- WB2–6H-SiC(0001) interface: ML-r²SCAN interface energy 1.37 J/m²
- Al (space group P63/mmc), dilute Sn solute: ML-r²SCAN heat of solution from its element 1.09 eV
- junction between Al0.6875In0.3125As and In0.3125Al0.6875As0.3125P0.6875 grown on InP(001): ML-HSE06 with spin–orbit coupling (remark: this method failed a lab check) hole barrier from the first layer into the second 0.14 eV
- Ag2V4O11 (space group Cc): ML-r²SCAN (remark: without LO-TO splitting) top optical phonon 1012 cm⁻¹
- Sc7CrV8O32 (space group C2/c): ML-r²SCAN mean electron mass 3.9 electron masses
- orthorhombic Ge2Se3 (space group Pnma): ML-r2SCAN+rVV10 mean lattice thermal conductivity with one isotope of each element at 300 K by the Boltzmann equation in r2SCAN 1.91 W/(m K)
- bcc W, dilute Nb impurity: ML-r²SCAN heat of solution from its element -0.31 eV
- Sr10(AsO4)6S (space group P-3), at 300 K: ML-r²SCAN isotopically pure lattice thermal conductivity 0.92 W/(m K)
- orthorhombic ZnPdCa2 (space group Amm2): ML-r²SCAN estimated band gap 0.00 eV
- monoclinic IrMn3Sc2 (space group C2/m), (110)-oriented surface: ML-r²SCAN work function 3.36 eV
- junction between Ga0.1875In0.8125As and Al0.5In0.5As grown on AlSb(110): ML-HSE06 with spin–orbit coupling (remark: this method failed a lab check) electron barrier from the first layer into the second 0.49 eV
- amorphous Sr51Se33Ta16 oxide: ML-HSE06 (remark: a learned potential made the glass) estimated gap with tail states 4.62 eV
- a-BGaO3 in contact with InAlAs2: ML-r2SCAN with hybrid band edges (remark: a learned potential made the glass; this method failed a lab check) electron barrier 1.12 eV
- monolayer Sb2Te3 on VSe2: ML-r2SCAN+rVV10 unrelaxed work of separation 0.29 J/m²
- triclinic Rh2Ru3Ga5V5Mn5 (space group P1): ML-r²SCAN bulk modulus 150 GPa
- monoclinic Ga4Mn7Sr3 (space group C2/m): ML-r²SCAN resistivity at 300 K 125 μΩ cm
- GaP0.1875Sb0.8125/In0.5Al0.5As0.875Sb0.125 on In0.5625Ga0.4375As(110): ML-HSE06 with spin–orbit coupling (remark: this method failed a lab check) electron barrier from the first layer into the second -0.23 eV
- SnZr–a-ZrO2 interface: ML-r²SCAN (remark: a learned potential made the glass; this method failed a lab check) effective work function 3.78 eV
- junction between Cd0.5625Zn0.4375Se and In0.4375Al0.4375Ga0.125As grown on Zn0.4375Cd0.5625Se(001): ML-HSE06 with spin–orbit coupling (remark: this method failed a lab check) electron barrier from the first layer into the second 0.27 eV
- cubic Ir (space group Fm-3m), dilute Bi impurity: ML-r²SCAN heat of solution from its element 2.98 eV
- orthorhombic Ba12Sc6Te7RuSe16 (space group Fdd2): ML-r2SCAN+rVV10 (remark: without LO-TO splitting) top optical phonon 294 cm⁻¹
- Pd2Si–InGaP2(001) interface: ML-r2SCAN with HSE06 band edges (remark: this method failed a lab check) electron barrier 0.96 eV
- triclinic BiAs2S4 (space group P1): ML-r2SCAN and r2SCAN+rVV10 electronic permittivity 9.6
- monoclinic Al2Sr3O6 (space group C2/m): ML-r²SCAN shear modulus 41.3 GPa